Rough figures, taken from calculations and perturbed at random.

Our approximate DFT-HSE06 estimate of the complex binding energy (neutral defects, energy released on pairing) for Cd on Ga's site next to a vacancy of P in zinc-blende GaP (F-43m) (remark: v_P can rearrange into a lower defect) is 2.95 eV.
The table lists the approximate r2SCAN (Ansatz, unrelaxed) segregation energy with respect to a bulk site for As for Ge in the film (site 7, with 8 Ti and 1 Si as neighbours) at a contact of amorphous Ti0.62(Si,Ge)0.38 on Si0.5Ge0.5, sample 1 as about -1.35 eV.
Q: What is the approximate r2SCAN (Ansatz, on VASP's structure) segregation energy with respect to a bulk site for wide sample 4 of the Si/amorphous Ti₀.₅₀Si₀.₅₀ junction with Si replaced by B at site 1 of the film (coordination shell of 2 Ti and 4 Si)? A: about -1.15 eV.
For a nitrogen–tin defect pair (N(O)–Sn(Zn)) in zinc monoxide, the complex binding energy (neutral defects, energy released on pairing) expected from approximate DFT-HSE06 is 3.18 eV.
The approximate DFT-r2SCAN result for the complex binding energy ((As(N)–O(N)) (q = +1) from As(N) (q = 0) + O(N) (q = +1), energy released on pairing) of an arsenic–oxygen defect pair (As(N)–O(N)) in gallium mononitride is 0.24 eV.
Density functional theory with approximate DFT-HSE06 puts the metastable donor level (0/1+) below E_c for F on O's site next to Ge on La's site in hexagonal La2O3 (P-3m1) at 2.3 eV.
With the approximate DFT-r2SCAN functional, the migration energy for two-dimensional diffusion in the (0 0 1) plane for hydrogen diffusing interstitially in hexagonal lanthanum sesquioxide (q=-1) works out to 1.48 eV.
Result for a fluorine–yttrium defect pair (F(O)–Y(Al)) in sapphire (aluminum(III) oxide), approximate DFT-r2SCAN level, E(d = 4.33 Å) − E(nearest pair) for q = +1 (lowest found): about 0.24 eV.
Entry for lead titanate (100) (Pm3̄m) grown on SmSI (0001) (R3̄m) (remark: 4f levels left out): approximate r2SCAN+rVV10 with HSE06 band edges hole barrier from the film into the substrate = 1.3 eV.
The hole barrier from the first layer into the second layer obtained with approximate dielectric-dependent hybrid with spin–orbit coupling for Ba0.5Ca0.5SnO3/Y0.5Bi0.5ScO3 on GdScO3(001) is -1.79 eV.
Going by approximate DFT-HSE06, the complex binding energy (E_F at the VBM, energy released on pairing) for a magnesium–zinc defect pair (Mg(Ga)–Zn(Ga)) in gallium monoarsenide (remark: Mg_Ga–Zn_Ga(-1) may not be converged) should be -0.1 eV.
What does approximate DFT-r2SCAN give for the migration energy (E_m) for three-dimensional transport of Co migration by the interstitial mechanism in SrTiO3 (I4/mcm, tetragonal, charge +3, unpaired electrons: 2) (remark: If the spin changes on the way, to 4 unpaired electrons, the barrier in HSE06 could be as low as 1.76 eV)? about 1.79 eV.
Approximate DFT-r2SCAN complex binding energy ((F(O)–Hᵢ) (q = +2) from F(O) (q = +1) + Hᵢ (q = +1), energy released on pairing) for a fluorine–hydrogen defect pair (F(O)–Hᵢ) in beta-gallium sesquioxide (No. 12): -0.43 eV.
